* RuGaAcO6 (P1): ML-hybrid DFT (HSE06) refractive index 2.30
* Sc2SrO4 (Fd-3m): ML-DFT (r2SCAN) refractive index 1.96
* CaKBrCl4 (Pnma): ML-HSEsol, of the electrons alone, at long wavelengths refractive index 1.69
* Ga6Sr5O14 (Cmc2_1): ML-hybrid DFT (HSE06) refractive index 1.76
* Mg3Ge9B36N (R3m): ML-r²SCAN, of the electrons alone, at long wavelengths refractive index 3.07
* HfTe2O6 (P2_1): ML-r²SCAN, of the electrons alone, at long wavelengths refractive index 1.96
* Rh2SrSiS4 (I222): ML-DFT (r2SCAN) refractive index 3.01
* Cr3In2O12 (P2_1/c): ML-hybrid DFT (HSE06) refractive index 1.83